Within ML-DFT-r2SCAN, ordered Hg0.25Zn0.75S (Pmn21, no. 31) is found to have an electron effective mass of 0.185 electron masses.
Na4SeO5 (I4) was studied in ML-DFT-r2SCAN, where its electron effective mass equals 0.55 electron masses.
Zn0.4375Cd0.5625Se/In0.4375Al0.0625Ga0.5As on InP(001) was studied in ML-HSE06 + SOC (remark: this method failed a lab check), where its hole barrier from the first layer into the second equals -0.82 eV.
TiO2–La2O3–SiO2 glass (80 mol% TiO2, 14.3 mol% La2O3, 5.7 mol% SiO2) was studied in ML-DFT-HSE06 (remark: a learned potential made the glass), where its predicted gap with tail states equals 4.23 eV.
Ag8Al7BO16 (C2/m, no. 12) was studied in ML-r2SCANh, where its predicted band gap equals 2.47 eV.
Within ML-DFT-r2SCAN, the (100) surface of Th2CAs (Amm2) is found to have a work function of 3.08 eV.
Ta9Ir8AuFe2Si7 (I-4m2, no. 119) was studied in ML-DFT-HSE06, where its predicted band gap equals 1.25 eV.
Within ML-r2SCAN+rVV10, Rb2Sc2PaSe6 (C2/m) is found to have a bulk modulus of 35.2 GPa.
Within ML-r2SCAN+rVV10 with HSE06 band edges, the Zr(0001) [P63/mmc]/Rb2Se(111) [Fm-3m] contact (remark: this method failed a lab check) is found to have an electron barrier of 0.09 eV.
ML MoS2 supported on As(01-12) was studied in ML-r2SCAN+rVV10, where its unrelaxed work of separation equals 0.38 J/m².
Within ML-GW (G₀W₀@r2SCAN), Ca2NiSeO6 (Fm-3m, no. 225) is found to have a predicted band gap of 2.66 eV.
Within ML-r2SCAN+U, BiCr(BO3)2 (R-3) (at 300 K) is found to have an isotopically pure lattice thermal conductivity of 7.4 W/(m K).
Within ML-r2SCAN+rVV10, a (001) slab of Sc5ZrC4 (C2/m, no. 12) is found to have a work function of 3.04 eV.
Within ML-r2SCAN+rVV10, CsLaSnI4Br2 (P-1) is found to have a hole mass of 1.47 m_e.
Within ML-DFT-r2SCAN, amorphous Ge44Si28Hf28 oxide (remark: a learned potential made the glass) is found to have a static dielectric constant of 7.7.
SrZnCl4 (Cmmm, no. 65) (T/K = 300) was studied in ML-r2SCAN+rVV10, where its isotopically pure lattice thermal conductivity equals 1.27 W/(m K).
Within an ML model of a dielectric-dependent hybrid + SOC, the junction between KTa0.75Nb0.25O3 and NaTaO3 grown on SrTiO3(001) (remark: this method failed a lab check) is found to have an electron barrier from the first layer into the second of 0.72 eV.
A (110) slab of Ti2Ni2Al (P42/mnm, no. 136) was studied in ML-RPBE, where its adsorption energy of S by RPBE equals -2.77 eV.
Within ML-DFT-r2SCAN, Sr2Cu4ZnSi3 (P-4m2) is found to have a formation energy of -0.29 eV per atom.
A (010) slab of SnP2O3Br8 (P-1, no. 2) (from the bulk band edges) was studied in ML-r2SCAN+rVV10, where its ionization energy equals 6.97 eV.
Within ML-DFT-r2SCAN, a (111) slab of TlPO4·H2O (P-1, no. 2) is found to have an ionization energy of 7.49 eV.
SnO2(101) [P42/mnm] covered by Li2AgSb(110) [F-43m] was studied in ML-r2SCAN+rVV10 (remark: this method failed a lab check), where its work of separation equals 1.62 J/m².
a-Zr0.7Ta0.3O2.15 on ML MoS2 was studied in ML-r2SCAN with hybrid band edges (remark: a learned potential made the glass; this method failed a lab check), where its electron barrier equals 1.56 eV.
Within ML-DFT-r2SCAN, Ta4CN3 (P-3m1, no. 164) is found to have a formation energy of -1.06 eV per atom.